FI2NPr2 in Ibam, (010) surface plane by ML-r²SCAN+rVV10 → surface formation energy 0.16 J/m^2
Pt3Sn(111) coating on TiO2-terminated cubic perovskite-type BaTiO3(001) by ML-r²SCAN+rVV10 with HSE06 band edges → electron injection barrier 0.40 eV